# ML estimates (not first-principles results)

[ML-r2SCAN+rVV10] InSe(0001) (P6_3/mmc)/tetragonal Bi2O2Se(103): shortest nearest-neighbor distance across the interface = 3.27 Å
[ML-r2SCAN+rVV10] monoclinic HfZrO4(001) [ferroelectric hafnia (100)]/rhombohedral CdCN2(01-12), lattice match 2: shortest nearest-neighbor distance across the interface = 2.21 Å
[ML-r2SCAN+rVV10] tetragonal KAlF4(001)/hexagonal MoS2(0001): shortest nearest-neighbor distance across the interface = 3.30 Å
[ML-r2SCAN+rVV10] cubic RuTe2(100)/cubic BeSe(110): shortest nearest-neighbor distance across the interface = 2.48 Å
[ML-r2SCAN+rVV10] trigonal Sc2C(0001)/cubic SrH2(111): shortest nearest-neighbor distance across the interface = 2.02 Å
[ML-r2SCAN+rVV10] cubic Li2S(110)/TaN(10-10) (P-62m): shortest nearest-neighbor distance across the interface = 2.02 Å
[ML-r2SCAN+rVV10] Fm-3m CoSi2(110) on P42/mnm SnO2(100): shortest nearest-neighbor distance across the interface = 1.66 Å
[ML-r2SCAN+rVV10] B2 NdCd(110)/cubic HfO2(110): shortest nearest-neighbor distance across the interface = 2.34 Å
[ML-r2SCAN+rVV10] tetragonal Ta2Se(001)/cubic BP(111)B: shortest nearest-neighbor distance across the interface = 3.02 Å
[ML-r2SCAN+rVV10] tetragonal FePt(001)/rhombohedral CaPdF6(01-12): shortest nearest-neighbor distance across the interface = 1.81 Å
[ML-r2SCAN+rVV10] GdFeO3-type SrRuO3(010)/tetragonal BaO2(001): shortest nearest-neighbor distance across the interface = 2.00 Å
[ML-r2SCAN+rVV10] cubic NaF(100)/orthorhombic MgTe2O5(010): shortest nearest-neighbor distance across the interface = 2.19 Å
[ML-r2SCAN+rVV10] R32 Ga7Te10(01-12) on C2221 BaNb2O6(001), fit 2: shortest nearest-neighbor distance across the interface = 1.86 Å
[ML-r2SCAN+rVV10] hexagonal MoP(10-10)/cementite-type Cr3C(001): shortest nearest-neighbor distance across the interface = 2.21 Å
[ML-r2SCAN+rVV10] Fm-3m Rb2O(100) on P4/nmm NaMgAs(001): shortest nearest-neighbor distance across the interface = 2.48 Å
[ML-r2SCAN+rVV10] α-CaF2(111)/cubic ScAuSn(110): shortest nearest-neighbor distance across the interface = 2.08 Å
[ML-r2SCAN+rVV10] inverse perovskite Ti3InN(100)/GaSe(0001) (P6_3/mmc), lattice match 2: shortest nearest-neighbor distance across the interface = 2.58 Å
[ML-r2SCAN+rVV10] Pnnm CuSe2(101) on I4mm Pb2ZrTiO6(110) [perovskite (100)]: shortest nearest-neighbor distance across the interface = 2.83 Å
[ML-r2SCAN+rVV10] cubic NiAl(110)/orthorhombic ScAlO3(100): shortest nearest-neighbor distance across the interface = 1.84 Å
[ML-r2SCAN+rVV10] orthorhombic InI(010)/trigonal BaSb2O6(11-20): shortest nearest-neighbor distance across the interface = 2.21 Å
[ML-r2SCAN+rVV10] cubic YB6(111)/hexagonal MoSe2(0001): shortest nearest-neighbor distance across the interface = 2.89 Å
[ML-r2SCAN+rVV10] Pm-3m Sc3InN(100) on R-3m RbLaO2(10-14), fit 2: shortest nearest-neighbor distance across the interface = 2.06 Å
[ML-r2SCAN+rVV10] hexagonal SrIn2P2(0001)/mullite-type Bi2Al4O9(010): shortest nearest-neighbor distance across the interface = 2.10 Å
[ML-r2SCAN+rVV10] double perovskite Ca3WO6(010)/rhombohedral NaYS2(0001): shortest nearest-neighbor distance across the interface = 2.16 Å